Estimated by a model fitted to DFT

P63/mmc Hf(10-11) on Cmce Ga(111) by surrogate r2SCAN+rVV10 => W_sep 3.28 J/m^2
Pm-3n V3Ge(100) on P63/mmc AuSn(10-11) by surrogate r2SCAN+rVV10 => W_sep 2.69 J/m^2
CuPd (110)/AlPO₄ (101̄2) (berlinite structure) stack by surrogate r2SCAN+rVV10 (remark: this method failed a lab check: a work of adhesion's change between two substrates) => W_sep 0.56 J/m^2
cubic LaRu₂ (100) covered by cubic Nb (110) by surrogate r2SCAN+rVV10 => W_sep 4.01 J/m^2
cubic TmIn₃ (110) covered by hexagonal Ru₇B₃ (112̄0) by surrogate r2SCAN+rVV10 => W_sep 3.56 J/m^2
Pnma Ir2Si(010) on Pnma GdAlO3(001) by surrogate r2SCAN+rVV10 (remark: this method failed a lab check: work of separation) => W_sep 1.82 J/m^2
cubic Ti₃AlN (110) covered by cubic CoAl (110) by surrogate r2SCAN+rVV10 => W_sep 4.32 J/m^2
Pnma SrCaGe(100) on I4/mmm Ca4Sb2O(001) by surrogate r2SCAN+rVV10 => W_sep 0.84 J/m^2
tetragonal Mg₂NF (001) covered by cubic BAs (110) by surrogate r2SCAN+rVV10 => W_sep 0.56 J/m^2
orthorhombic Pd₂B (101) covered by tetragonal Ta₂Ni (110) by surrogate r2SCAN+rVV10 => W_sep 4.65 J/m^2
Im-3m W(100) on I4/mmm Sr4As2O(001) by surrogate r2SCAN+rVV10 (remark: this method failed a lab check: work of separation) => W_sep 1.55 J/m^2
cubic Ir₂P (111) covered by hexagonal NiSb (101̄1) by surrogate r2SCAN+rVV10 => W_sep 2.93 J/m^2
cubic Mo₃Ga (100) covered by hexagonal Os (0001) by surrogate r2SCAN+rVV10 => W_sep 5.13 J/m^2
orthorhombic MoO₃ (100) covered by rhombohedral BaTiO₃ (112̄0) by surrogate r2SCAN+rVV10 => W_sep 0.37 J/m^2
tetragonal Ba₄As₂O (001) covered by orthorhombic YGe₃ (010) by surrogate r2SCAN+rVV10 (remark: this method failed a lab check: work of separation) => W_sep 1.03 J/m^2
orthorhombic Ag₂BaSnS₄ (001) covered by tetragonal CaWO₄ (112) by surrogate r2SCAN+rVV10 => W_sep 0.8 J/m^2
cubic Nb (110) covered by hexagonal V₂GaC (0001) by surrogate r2SCAN+rVV10 => W_sep 5.05 J/m^2
rhombohedral PdCoO₂ (011̄2) covered by tetragonal Hf₃Si₂ (110) by surrogate r2SCAN+rVV10 => W_sep 4.05 J/m^2
cubic TiN (100) covered by tetragonal Ta₂B (001) by surrogate r2SCAN+rVV10 => W_sep 3.87 J/m^2
La(001) on TiSi2(010) (C49 structure) by surrogate r2SCAN+rVV10 (remark: this method has passed no lab check, and failed one on pairs that react) => W_sep 2.64 J/m^2
cubic YNiSb (100) covered by orthorhombic FeP₂ (101) by surrogate r2SCAN+rVV10 => W_sep 2.42 J/m^2
rhombohedral NaInS₂ (101̄1) covered by hexagonal Be (0001) by surrogate r2SCAN+rVV10 (remark: this method failed a lab check: work of separation) => W_sep 0.5 J/m^2
cubic CuI (110) covered by cubic RuAl (110) by surrogate r2SCAN+rVV10 (remark: this method failed a lab check: work of separation) => W_sep 1.37 J/m^2
cubic Rb₂S (111) covered by trigonal TiTe₂ (0001) by surrogate r2SCAN+rVV10 (remark: this method failed a lab check: work of separation) => W_sep 0.26 J/m^2
cubic CaS (100) covered by cubic Ir₂P (110) by surrogate r2SCAN+rVV10 (remark: this method failed a lab check: work of separation) => W_sep 1.05 J/m^2
tetragonal V₃B₂ (110) covered by cubic NbN (100) by surrogate r2SCAN+rVV10 => W_sep 3.84 J/m^2
cubic CuI (110) covered by orthorhombic Sr₃GeO (100) by surrogate r2SCAN+rVV10 => W_sep 1.19 J/m^2
Cmc21 MoP2(021) on I4/mmm Ba2ZrS4(001) by surrogate r2SCAN+rVV10 (remark: this method failed a lab check: work of separation) => W_sep 0.72 J/m^2
tetragonal HfSiO₄ (100) covered by trigonal SiTe₂ (0001) by surrogate r2SCAN+rVV10 (remark: this method failed a lab check: work of separation) => W_sep 0.25 J/m^2
orthorhombic Ti₂Se (010) covered by cubic VTc (110) by surrogate r2SCAN+rVV10 => W_sep 3.77 J/m^2
cubic TiRu (111) covered by hexagonal PtSn (101̄0) by surrogate r2SCAN+rVV10 => W_sep 3.1 J/m^2
cubic Pb (111) covered by tetragonal W₂B (211) by surrogate r2SCAN+rVV10 => W_sep 2.42 J/m^2